Estimates, from a fitted model

Columns: ML-estimated Debye temperature [K]; ML-estimated bulk modulus [GPa]; ML-estimated thermal conductivity [W/m·K]; ML-estimated melting point T_m [kelvins]
SeF₄ 184 11 1.28 250
strontium iron cobalt arsenide SrFe₁.₄₁Co₀.₅₉As₂ 266 64 2.23 1500
Pr₂Ge₁₉Co₆ 365 110 11.4 1200
Ta3CrSe6 254 90 1.93 1700
LaCo3C2 445 180 5.6 1600
intermetallic SrNi₂ 250 80 19.1 1200
titanium sodium oxide TiNa₂O₃ 469 65 2.85 1300
intermetallic Lu₂Ga₈Ni 294 90 34.0 1200